Calculated results with some random noise added

When the complex formed by a substitutional beryllium impurity at the aluminum site and a substitutional titanium impurity at the aluminum site in wurtzite aluminum nitride is calculated with approximate HSE, the pair binding energy (E_F at the VBM, energy released on pairing) is 0.42 eV.
We ran approximate HSE on the complex formed by a substitutional hafnium impurity at the aluminum site and a substitutional silicon impurity at the aluminum site in corundum (alumina) (remark: Hf_Al–Si_Al(-4) can rearrange into a lower defect; some electrons of Hf_Al–Si_Al(-4) may be the host's own; some electrons of Si_Al(-3) may be the host's own) and found that its pair binding energy ((Hf_Al-Si_Al) (q = -4) formed from Hf_Al (q = -1) + Si_Al (q = -3), energy released on pairing) is 2.01 eV.
We ran approximate HSE on the complex formed by a substitutional aluminum impurity at the gallium site and an indium vacancy defect in InGaZnO4 (IGZO) (P2/m, #10) (atomically ordered alloy) (remark: Al_Ga–v_In can rearrange into a lower defect) and found that its pair binding energy ((Al_Ga-Vac_In) (q = -3) formed from Al_Ga (q = 0) + Vac_In (q = -3), energy released on pairing) is 0.07 eV.
We ran approximate HSE on the complex formed by a substitutional sulfur impurity at the oxygen site and a substitutional scandium impurity at the hafnium site in monoclinic hafnium oxide (remark: the host may rearrange around S_O–Sc_Hf(+7); S_O–Sc_Hf(+7) may not be converged; S_O(+8) may not be converged; a level of S_O–Sc_Hf may be missing) and found that its pair binding energy ((S_O-Sc_Hf) (q = +7) formed from S_O (q = +8) + Sc_Hf (q = -1), energy released on pairing) is 2.49 eV.
We ran approximate HSE on the complex formed by a bismuth substitutional and an interstitial nitrogen atom in diamond cubic silicon (Fd-3m, #227) and found that its pair binding energy ((Bi_Si-N_i) (q = 0) formed from Bi_Si (q = +1) + N_i (q = -1), energy released on pairing) is 1.27 eV.
We ran approximate HSE on the complex formed by a substitutional germanium impurity at the silicon site and a substitutional titanium impurity at the silicon site in 4H-silicon carbide and found that its pair binding energy (neutral defects, energy released on pairing) is -0.37 eV.
When the complex formed by a substitutional nitrogen impurity at the oxygen site and an oxygen vacancy defect in ordered Hf0.5Zr0.5O2 (Pc, #7) (atomically ordered alloy) is calculated with approximate HSE (remark: a level of N_O–v_O may be missing), the pair binding energy (E_F at midgap, energy released on pairing) is 0.79 eV.
When the complex formed by a substitutional beryllium impurity at the gallium site and a gallium vacancy defect in β-gallium oxide is calculated with approximate HSE (remark: Be_Ga–v_Ga(+1) can rearrange into a lower defect; a lower state of Be_Ga–v_Ga(+1) may be missing; Be_Ga–v_Ga can rearrange into a lower defect; v_Ga(+1) can rearrange into a lower defect; the host may rearrange around v_Ga(+1); v_Ga can rearrange into a lower defect), the pair binding energy ((Be_Ga-Vac_Ga) (q = +1) formed from Be_Ga (q = 0) + Vac_Ga (q = +1), energy released on pairing) is 0.64 eV.